Approximate values from a learned model for real and hypothetical materials

When the Ta5Te4(110) surface in I4/m is calculated with ML-DFT-r2SCAN, the ΔE_ads(H2O) at the r²SCAN level is -0.72 eV. When the In3AlSb4(100) surface in P-43m is calculated with an ML model of the study of adsorption in HSE06+D4 (starting from r²SCAN+rVV10's structures), the O adsorption energy (HSE06+D4) is 0.16 eV.